Surrogate-model predictions

crystal	space group	case	theory	remark	result
tetragonal SrTiO3	-	Ca on the Sr site next to S on the O site	ML-predicted HSE06	shallow levels aren't counted	thermodynamic +6/+4 level above the valence band 1.11 eV
4H-SiC	-	P substituting for Si paired with Te on the C site	estimated HSE06	shallow levels aren't counted	0/-1 level, VBM-referenced 3.12 eV
zinc-blende GaSb	-	complex of nitrogen replacing an antimony atom and oxygen substituting for antimony	ML-estimated HSE06	-	binding energy (positive if they attract) (N_Sb(0) + O_Sb(+1) → N_Sb–O_Sb(+1)) 0.32 eV
alpha-quartz GeO2	P3121	complex of a C_O substitution and zinc replacing a germanium atom	ML-HSE06	-	binding energy of the +4 complex 6.24 eV
β-Si3N4	-	Lu_Si substitution paired with a K atom at an interstitial site	ML-estimated HSE06	-	binding energy (positive if they attract) (Fermi level at the conduction band's bottom) 0.05 eV
rutile SnO2	-	Sn vacancy paired with a Cl atom at an interstitial site	ML-HSE06	-	complex binding energy for total charge +2 2.51 eV
wurtzite BeO	-	Ga in place of one Be atom paired with an O vacancy	ML-estimated HSE06	shallow levels aren't counted	+3/+1 charge-state transition energy above the VBM 2.17 eV
sphalerite (ZnS)	-	H interstitial immediately neighbouring an extra N atom between lattice sites	ML-predicted HSE06	-	binding energy when E_F lies at the valence band's top -0.01 eV
sinoite (Si2N2O)	-	nearest-neighbour configuration of one In atom in place of a host Si atom and one N atom in place of a host O atom	ML-predicted HSE06	shallow levels aren't counted	ε(-1/-2) above the valence band maximum 3.42 eV
HfZrO4	Pc	interstitial H adjacent to an extra Li atom between lattice sites, an ordered alloy	surrogate HSE06	-	pair binding energy at total charge -2 0.36 eV
θ-Al2O3	-	Se on O's site next to interstitial O	ML-predicted HSE06	shallow levels aren't counted	thermodynamic +1/0 level above the valence band 2.13 eV
α-quartz SiO2	-	Fe interstitial immediately neighbouring a vacancy on the Si sublattice	surrogate HSE06	-	complex binding energy with E_F at the valence band's top 2.58 eV
h-BN	P63/mmc	Ta atom occupying a B site paired with a Li interstitial	ML-predicted HSE06	-	equilibrium binding energy at the valence band's top -0.99 eV
bulk 2H-MoS2	-	Hf replacing a Mo atom paired with a vacant Mo site	surrogate HSE06	shallow levels aren't counted	charge transition level (-2/-3) below the conduction band minimum 0.21 eV
hexagonal La2O3	-	Ge_La-Be_i complex	ML-predicted HSE06	shallow levels aren't counted	+3/+1 level, VBM-referenced 3.11 eV
CuAu-I ordered InGaAs2	-	substitutional Hf on the Ga sublattice paired with P replacing an In atom, an ordered alloy	estimated HSE06	-	neutral complex dissociation energy 0.36 eV
CaF2	Fm-3m	Y_Ca-V_Ca pair carrying total charge -1, fluorite-type	ML-r2SCAN	-	diffusion barrier 2.34 eV
wurtzite GaN	P63mc	P on N's site next to interstitial Fe	ML-estimated HSE06	shallow levels aren't counted	location of ε(+2/+1) above the valence band edge 1.14 eV
zinc-blende GaAs	-	B substituting for Ga in the first coordination shell of the F_i defect	ML-predicted HSE06	-	binding energy of the complex formed via B_Ga(0) + F_i(-1) → B_Ga–F_i(-1) 0.08 eV
monoclinic HfO2	-	B_Hf-Cu_i pair	ML-predicted HSE06	shallow levels aren't counted	transition level for 0/-1 relative to the VBM 4.61 eV
GaP	-	mobile interstitial Mo in the +1 charge state, zinc-blende	ML-predicted HSE06	-	energy barrier for diffusion (excluding formation) 1.33 eV
monoclinic Ga2O3	-	Li_Ga-O_i pair	ML-predicted HSE06	shallow levels aren't counted	+2/+1 thermodynamic level below the CBM 3.33 eV
diamond-cubic Ge	-	P occupying one Ge site as a nearest neighbour of the Cu interstitial	surrogate HSE06	shallow levels aren't counted	E_C − ε(+2/0) 0.22 eV
C	Fd-3m	vanadium (V, which isn't a vacancy) on C's site next to interstitial Li	ML-predicted HSE06	shallow levels aren't counted	(0/1+) level relative to the valence band maximum 2.57 eV